Calculated results with some random noise added

compound	symmetry	system	functional	remark	result
aluminum nitride	-	Vac_Al–Y_Al pair	approximate HSE	Y_Al–v_Al can rearrange into a lower defect; v_Al can rearrange into a lower defect	binding energy of the complex (Y_Al⁰ + Vac_Al⁻³ ⇌ (Y_Al-Vac_Al)⁻³, energy released on pairing) 0.49 eV
rutile titanium dioxide	-	chlorine hopping between interstitial positions, singly negative	approximate r²SCAN	r2SCAN's barrier changed by +0.42 eV from the smaller supercell to the larger, so it may not be converged in the cell's size; In r2SCAN another form that isn't compact lies up to 0.5 eV below the one that the barrier counts from	E_mig for 3D diffusion 1.19 eV
monoclinic hafnia	P21/c	Ti_Hf–N_O pair	approximate HSE	the host may rearrange around N_O–Ti_Hf(+5); N_O(+5) may not be converged	binding energy of the complex (N_O⁺⁵ + Ti_Hf⁰ ⇌ (N_O-Ti_Hf)⁺⁵, energy released on pairing) 1.02 eV
calcium fluoride	Fm-3m	F_i–Vac_Ca pair	approximate HSE	-	(−1/−2) level's depth below the conduction band minimum 6.96 eV
2H-tungsten diselenide	-	Ta_W–Cl_Se pair	approximate HSE	-	binding energy of the complex (EF at midgap, energy released on pairing) 0.75 eV
4H-silicon carbide	-	C_Si–As_Si pair	approximate HSE	at or just beyond a band edge in HSE06	(+1/−1) level's depth below the conduction band minimum -0.86 eV
corundum aluminum oxide	-	manganese hopping between interstitial positions, singly positive	approximate r²SCAN	At the highest saddle the closed shell isn't the lowest electronic state; If the spin changes on the way, to 4 unpaired electrons, the barrier in r2SCAN could be as low as 2.69 eV; If the spin changes on the way, to 4 unpaired electrons, the barrier in HSE06 could be as low as 2.47 eV; If the spin changes on the way, to 2 unpaired electrons, the barrier in r2SCAN in the smaller cell could be as low as 3.43 eV	Em in the (0 0 1) plane 4.33 eV
HfZrO4	Pc	La on Hf's site next to Sc on Hf's site, an ordered alloy	approximate HSE	the host may rearrange around La_Hf–Sc_Hf(+2); the host may rearrange around La_Hf(+2); the host may rearrange around Sc_Hf(+1)	binding energy of the complex (Fermi level at the host's own trapped hole's level, energy released on pairing) 1.22 eV
monoclinic gallium(III) oxide	-	Zn_Ga–Ge_Ga pair	approximate HSE	-	binding energy of the complex (neutral pair from neutral constituents, energy released on pairing) 3.64 eV
C	Fd-3m	B on C's site next to a vacancy of C	approximate HSE	-	binding energy of the complex (B_C⁻¹ + Vac_C⁺² ⇌ (B_C-Vac_C)⁺¹, energy released on pairing) 2.76 eV
zircon-type hafnium silicate	-	tantalum hopping between interstitial positions, doubly positive, unpaired electrons: 1	approximate HSE	-	E_mig along [0 0 1] 0.32 eV
low quartz (silica)	-	Vac_O–Mg_Si pair	approximate HSE	-	binding energy of the complex (Mg_Si⁻¹ + Vac_O⁰ ⇌ (Mg_Si-Vac_O)⁻¹, energy released on pairing) 2.64 eV
zinc-blende GaSb	F-43m	Ga on Sb's site next to Si on Sb's site	approximate HSE	Ga_Sb(0) may not be converged	binding energy of the complex (Ga_Sb⁰ + Si_Sb⁻¹ ⇌ (Ga_Sb-Si_Sb)⁻¹, energy released on pairing) 0.13 eV
monoclinic zirconium dioxide	P21/c	Ta_Zr–Ge_Zr pair	approximate HSE	-	binding energy of the complex (neutral pair from neutral constituents, energy released on pairing) 1.18 eV
gallium arsenide	-	Si_Ga–Si_As pair	approximate HSE	-	binding energy of the complex (neutral pair from neutral constituents, energy released on pairing) 1.97 eV
silicon	-	Na_i–In_Si pair	approximate HSE	-	binding energy of the complex (EF at the VBM, energy released on pairing) 0.36 eV
ordered crystalline IGZO	-	antimony hopping between interstitial positions, net charge +5	approximate HSE	In r2SCAN a form with the displaced host atom further from the guest, or the host further rearranged, lies up to 0.8 eV below the lowest compact form; The lowest form's or the saddle's largest moves, in the smaller cell and then in HSE06, add up to over 0.8 Å, so HSE06's value is less sure	E_mig along [0 1 0] 1.92 eV
BN	F-43m	O on N's site next to O on N's site	approximate HSE	-	binding energy of the complex (neutral pair from neutral constituents, energy released on pairing) 2.43 eV
germanium	-	Si_Ge–N_Ge pair	approximate HSE	-	binding energy of the complex (EF at the CBM, energy released on pairing) 0.24 eV
A-lanthana	-	F_O–Al_La pair	approximate HSE	-	binding energy of the complex (Al_La⁻¹ + F_O⁺¹ ⇌ (Al_La-F_O)⁰, energy released on pairing) 0.87 eV
ordered zinc-blende In0.5Ga0.5As	-	oxygen hopping between interstitial positions, net charge 0	approximate r²SCAN	-	Em in the (0 0 1) plane 1.61 eV
beta-silicon nitride	P63/m	P_Si–P_Si pair	approximate HSE	-	binding energy of the complex (neutral pair from neutral constituents, energy released on pairing) 2.46 eV
magnesium oxide	-	vacancy-assisted diffusion of substitutional beryllium on magnesium sites, doubly negative	approximate r²SCAN	-	E_mig for 3D diffusion 2.62 eV
bixbyite In2O3	Ia-3	Zr on In's site next to interstitial H	approximate HSE	-	binding energy of the complex (EF at the CBM, energy released on pairing) -0.32 eV